Estimated by a model fitted to DFT

With ML-estimated HSE06, we obtain for a nearest-neighbor pair of Sc substituting for Ti and As substituting for O in anatase TiO2 a binding energy with the Fermi level at mid-gap of 0.78 eV.

With surrogate HSE06, we obtain for the Mg-on-Ga substitution with substitutional Ca on the Ga site as its nearest neighbour in zinc-blende GaAs a E_B (neutral) of 0.06 eV.

With ML-HSE06, we obtain for a H_i interstitial beside lithium substituting for hafnium in monoclinic HfO2 an association energy for Li_Hf(-3) + H_i(+1) → Li_Hf–H_i(-2) of 1.64 eV.

Calculations on interstitial Li and Al on the Zn sublattice on neighbouring sites in wurtzite ZnO with ML-HSE06 yield a fixed-charge binding energy for Al_Zn(+1) + Li_i(+1) → Al_Zn–Li_i(+2) of -0.59 eV.